Rough figures, taken from calculations and perturbed at random.

For the metastable E$_{CBM}$ - E(2-/3-) of the Al–O complex (Al$_\text{Si}$–O$_\text{i}$) in 4H-SiC (P6$_{3}$mc), approximate HSE06 hybrid DFT yields about 1.29 eV.
This section concerns C on O's site next to C on O's site in HfZrO4 (Pc, an ordered alloy) (remark: a level of C_O–C_O may be missing), whose metastable E$_{CBM}$ - E(+/0) in approximate HSE06 hybrid DFT is 2.2 eV.
Property: metastable E$_{CBM}$ - E(-/2-); system: Al on Hf's site next to N on O's site in monoclinic HfO2 (P21/c); approximate HSE06 hybrid DFT value: about 3.64 eV.
Based on approximate HSE06 hybrid DFT, the metastable E$_{CBM}$ - E(3+/2+) for N on O's site next to Y on Ti's site in anatase TiO2 (I41/amd) is estimated at 1.21 eV.
With the approximate HSE06 hybrid DFT functional, the metastable E$_{CBM}$ - E(2-/3-) for the Al–B complex (AlMg–BMg) in MgO (remark: Al_Mg–B_Mg(-3) can rearrange into a lower defect; Al_Mg–B_Mg(-3) has rearranged away from the named sites; the host may rearrange around Al_Mg–B_Mg(-3); some electrons of Al_Mg–B_Mg(-3) may be the host's own; Al_Mg–B_Mg can rearrange into a lower defect) works out to about -0.1 eV.
The approximate HSE06 hybrid DFT result for the metastable E$_{CBM}$ - E(+/0) of N on O's site next to a vacancy of O in wurtzite ZnO (P63mc) is about -0.05 eV.
The table lists the approximate HSE06 hybrid DFT metastable E$_{CBM}$ - E(3+/2+) for the Si–vacancy complex (SiGa–VN) in GaN as about 2.5 eV.
Based on approximate HSE06 hybrid DFT, the metastable E$_{CBM}$ - E(+/0) for the N–Y complex (NO–YHf) in baddeleyite-type HfO$_{2}$ (remark: the host may rearrange around N_O–Y_Hf(+1)) is estimated at 3.89 eV.
In approximate HSE06 hybrid DFT, the metastable E$_{CBM}$ - E(2-/3-) associated with the Sr–H complex (Sr$_\text{Hf}$–H$_\text{i}$) in HfZrO$_{4}$ (Pc, an ordered alloy) is about 3.47 eV.
Question: For the F–Ti complex (FC–TiSi) in 4H-SiC, what is the metastable E$_{CBM}$ - E(2+/+) in approximate HSE06 hybrid DFT? Answer: 1.67 eV.
This section concerns the O–H complex (O$_\text{C}$–H$_\text{i}$) in 4H-SiC, whose metastable E$_{CBM}$ - E(0/-) in approximate HSE06 hybrid DFT is -0.2 eV.
Here the metastable E$_{CBM}$ - E(-/2-) for the Ca–vacancy complex (CaY–VY) in bixbyite Y$_{2}$O$_{3}$ (remark: the host may rearrange around Ca_Y–v_Y(-1)) is given by approximate HSE06 hybrid DFT as about 3.68 eV.
Here the metastable E$_{CBM}$ - E(+/0) for the S–S complex (SN–SN) in BN (F-43m) is given by approximate HSE06 hybrid DFT as 0.81 eV.
